Predictions of a model fitted to DFT for materials that may not exist:

Formula  Symmetry  Functional  Plasma energy [eV]
Y4AlFeIrRh  C2/c  ML-r²SCAN  1.96
Sr4La6Cu12Si3Sn13  R3m  ML-r²SCAN  2.24